Surrogate-model predictions

According to surrogate DFT-HSE06, an interstitial O atom next to substitutional Sc on the Si site in 4H-silicon carbide has a binding energy (positive if they attract) (Sc_Si(-1) + O_i(-2) → Sc_Si–O_i(-3)) of -0.15 eV.
At the ML-estimated DFT-HSE06 level, a native O interstitial next to substitutional Mg on the Hf site in hafnium oxide (HfO<sub>2</sub>) (Pca2<sub>1</sub>, #29) (remark: shallow levels aren't counted) shows a transition level below conduction band (-2/-4) of 3.36 eV.